Approximate values: calculated results with some random noise added.

Approximate r2SCAN meta-GGA predicts the segregation energy relative to bulk germanium for interstitial Na at the Ge/Si(001) interface (0.84 × 10¹⁴ atoms per square centimeter) to be about -0.07 eV.
Based on approximate r2SCAN+rVV10 with HSE06 band edges, the valence band offset of GaP with respect to Si2N2O for F-43m GaP(110) on Cmc21 Si2N2O(110) is estimated at 1.5 eV.
Our approximate r2SCAN meta-GGA estimate of the (−1/0) charge transition level above the VBM for C on Si's site next to interstitial Cl in diamond cubic Si (Fd-3m) (remark: the host may rearrange around C_Si–Cl_i(0)) is about 1.06 eV.
Modelling 1L-HgI2/1L-MoS2 with approximate r2SCAN+rVV10 with HSE06 band edges, one finds that the conduction band offset of HgI2 with respect to MoS2 is about 0.2 eV.
Q: What is the approximate HSE06 hybrid DFT E_bind for neutral pair from neutral constituents (energy cost of separating the pair) for a Si substitutional on Ge complexed with an Y substitutional on Ge (Si_Ge–Y_Ge) in hexagonal GeO2 (remark: Si_Ge–Y_Ge can rearrange into a lower defect; Y_Ge can rearrange into a lower defect)? A: about 0.1 eV.
